Machine-learned estimates follow: all values approximate what the named method would give, and none is a calculation or measurement. Some random noise has been added.

Within the surrogate HSE approximation, the binding energy (positive if they attract) (between neutral defects) for Be on Ga's site next to Ca on Ga's site in zinc-blende GaSb (F-43m) takes the value about 0.73 eV.
For an O_i-Ni_i pair in θ-Al2O3, the binding energy (positive if they attract) (between neutral defects) expected from surrogate HSE is about 3.68 eV.
For a nearest-neighbor Mn(B)–V(As) pair in cubic BAs (F-43m), the surrogate HSE E_bind (neutral pair from neutral constituents, energy cost of separating the pair) is 2.7 eV.
For Ni on Cd's site next to interstitial Pd in zinc-blende CdTe (F-43m), the binding energy of the complex (neutral defects, positive means attraction) at the surrogate HSE level of theory is 1.00 eV.
Applied to a boron–sodium defect pair ($\mathrm{B_{W}}$–$\mathrm{Na_{i}}$) in 2H-tungsten(IV) selenide, surrogate HSE gives the binding energy of the complex (neutral defects, energy cost of separating the pair) as about 1.3 eV.
